Predictions of a model fitted to DFT for known or invented materials (not simulated directly):

[ML-r2SCAN+rVV10 with HSE06 band edges] P63/mmc Pt2B(10-10) on F-43m GaAs(110) (remark: this method failed a lab check): electron barrier = 0.8 eV
[ML-r2SCAN+rVV10 with HSE06 band edges] Er (10-10)/Si2CN4 (100) Schottky contact (remark: this method failed a lab check; 4f levels left out): electron barrier = 2.3 eV
[ML-r2SCAN+rVV10 with HSE06 band edges] Ca (100)/BaMg2Bi2 (0001) Schottky contact (remark: this method failed a lab check): electron barrier = 0.1 eV
[ML-r2SCAN+rVV10 with HSE06 band edges] TiC (100)/Si2N2O (110) Schottky contact (remark: this method failed a lab check): electron barrier = 4.4 eV
[ML-r2SCAN+rVV10 with HSE06 band edges] Y2C (0001)/AgAlTe2 (101) Schottky contact (remark: this method failed a lab check): electron barrier = 0.7 eV
[ML-r2SCAN+rVV10 with HSE06 band edges] Re (0001)/RuP2 (101) Schottky contact (remark: this method failed a lab check): electron barrier = 0.4 eV
[ML-r2SCAN+rVV10 with HSE06 band edges] Ag (111)/Pb3O4 (100) Schottky contact (remark: this method failed a lab check): electron barrier = 0.1 eV
[ML-r2SCAN+rVV10 with HSE06 band edges] P4/mmm PdHg(110) on C2/m Al2O3(100) (remark: this method failed a lab check): electron barrier = 2.6 eV
[ML-r2SCAN+rVV10 with HSE06 band edges] NbGe2 (0001)/MgAs4 (100) Schottky contact, lattice match 2 (remark: this method failed a lab check): electron barrier = 0.9 eV
[ML-r2SCAN+rVV10 with HSE06 band edges] La10Si8O3 (10-10)/Zn2V2O7 (110) Schottky contact (remark: this method failed a lab check): electron barrier = 0.3 eV
[ML-r2SCAN+rVV10 with HSE06 band edges] TaN (10-11) (P-62m)/ZnSe2 (100) Schottky contact (remark: this method failed a lab check): electron barrier = 1.2 eV
[ML-r2SCAN+rVV10 with HSE06 band edges] MoB (001)/AlNbO4 (001) Schottky contact (remark: this method failed a lab check): electron barrier = 1.0 eV
[ML-r2SCAN+rVV10 with HSE06 band edges] Co2AlSi2 (11-20)/BaSnO3 (100) Schottky contact (remark: this method failed a lab check): electron barrier = -0.4 eV
[ML-r2SCAN+rVV10 with HSE06 band edges] TiTe2 (0001)/AlSb (111)B Schottky contact, lattice match 3 (remark: this method failed a lab check): electron barrier = 1.4 eV
[ML-r2SCAN+rVV10 with HSE06 band edges] PaAs2 (001)/Bi2O2Te (101) Schottky contact (remark: this method failed a lab check): electron barrier = -0.2 eV
[ML-r2SCAN+rVV10 with HSE06 band edges] Pt5Se4 (001)/ZnSb2O6 (100) Schottky contact (remark: this method failed a lab check): electron barrier = -0.1 eV